Q: What does ML-r²SCAN on a learned potential's paths give for Sr migration by the vacancy mechanism in SrCaSc5Sb15O47 (space group P-6) (charge: -1, path: the easiest)?
A: The migration energy barrier is 3.1 eV.

Task: estimate the ML-HSE06+SOC result for the interface of InGaAs (62.5% In) with InAsP (37.5% P), coherently strained to (001)-oriented InP (remark: this method failed a lab check).
Answer: E_v(In0.625Ga0.375As) - E_v(InAs0.625P0.375) 0.1 eV

Task: estimate the ML-r²SCAN+rVV10 with HSE06 band edges result for fcc Ag(110) on tetragonal Cu2ZnGeSe4(103) (remark: this method failed a lab check).
Answer: Schottky barrier to the conduction band 0.3 eV

Task: estimate the ML-r²SCAN with HSE06 band edges result for the 6H-SiC(0001)–Pd3P interface (remark: this method failed a lab check).
Answer: Schottky barrier to the conduction band 1.3 eV

Q: What does ML-HSE06 give for Fe1 In31 O48 (space group R-3)?
A: The E_form is -1.6 eV per atom.

Q: What does ML-r2SCAN give for the interface between Al3Ca and a-ZrO2 (remark: a learned potential made the glass; this method failed a lab check)?
A: The Φ_m,eff is 3.6 eV.

Task: estimate the ML-HSE06 result for Ba2Ga5O9 (space group Pmm2).
Answer: estimated band gap 3.5 eV

Task: estimate the ML-r2SCAN result for In1 Ta2 Ti2 (space group I4/mmm).
Answer: modulus of elasticity in shear 59 GPa